Note: every value here is a machine-learned estimate of the named method's result; none was calculated or measured. Some random noise has been added.

Our ML-estimated HSE06 estimate of the neutral-pair binding energy for an extra vanadium atom between lattice sites and one Bi atom in place of a host Si atom in adjacent positions in the SiGe lattice is 0.2 eV.
If ML-estimated HSE06 is used for a defect pair in Si with substitutional Cr on the Si site next to Nb at a site normally held by Si, the resulting binding energy (neutral pair relative to its separate neutral parts, positive if bound) is 2.65 eV.
The ML-estimated HSE06 functional places the neutral complex binding energy for a complex of Au occupying one Ge site and the Zr_Si substitutional defect at nearest-neighbour separation in SiGe, ordered as zinc blende (the real alloy is random) at about 1.3 eV.
Within the ML-estimated HSE06 approximation, the pair binding energy (neutral charge states, negative if unbound) for the nearest-neighbour configuration of Li on a host lattice site and substitutional Cu in Ge (Fd-3m) takes the value 1.2 eV.
In this work, the binding energy for silicon containing one Ca atom in place of a host Si atom and Zr at an interstitial site as nearest neighbours (remark: all defects neutral) at the ML-estimated HSE06 level is about 2.6 eV.
Using ML-estimated HSE06, we find that the defect-defect binding energy for substitutional Li on the Si site directly beside Be on the Si sublattice in SiGe, ordered as zinc blende (the real alloy is random) (remark: all defects neutral) is 0.6 eV.
Our ML-estimated HSE06 estimate of the defect-defect binding energy for substitutional Bi with the Cl interstitial as its nearest neighbour in germanium (remark: all defects neutral) is 0.5 eV.
The entry for the Cr interstitial next to the N_Si substitutional defect in SiGe, ordered as zinc blende (the real alloy is random) records the ML-estimated HSE06 pairing energy (isolated neutral defects minus neutral pair, positive if bound) as 2.4 eV.
The value we adopt for the ML-estimated HSE06 pair stabilization energy (energy saved by combining two neutral defects into a neutral complex) of the Pt_i defect with Y occupying one Ge site as its nearest neighbour in SiGe, ordered as zinc blende (the real alloy is random) is 3.3 eV.
For the vacancy-dopant cluster binding energy (amount by which the neutral cluster lies below all its isolated neutral parts) for a single Se3ZnV defect in germanium, the ML-estimated HSE06 value is about 7.4 eV.
For the stepwise interstitial binding energy for a cluster of four Zn substituted next to a vacancy in silicon after capturing an interstitial Cu atom (remark: all defects neutral), the ML-estimated HSE06 value is about 1.86 eV.
Next is Ni at a site normally held by Si paired with Ca substituting for Ge at nearest-neighbour distance in SiGe, ordered as zinc blende (the real alloy is random), where ML-estimated HSE06 puts the association energy (energy released on pairing, with all species neutral) at 1.55 eV.
For Ge with Br occupying one Ge site sitting right next to the Hf-on-Ge substitution, ML-estimated HSE06 gives the binding energy (separated minus paired, all defects neutral) as 2.5 eV.
The entry for the complex formed when an interstitial Li atom joins the vacancy-centred C4V cluster in germanium (remark: all defects neutral) records the ML-estimated HSE06 interstitial trapping energy as 2.8 eV.
The neutral-state binding energy that ML-estimated HSE06 assigns to the nearest-neighbour pair of a single W interstitial and vanadium occupying one Ge site in Ge is 2.0 eV.
